# Approximate values from a learned model for possibly hypothetical materials

Compound	Space group	Functional	Surface energy γ [J/m²]
Ni4Pt4Cu(103) slab	I4/mmm, no. 139	ML-r2SCAN	2.04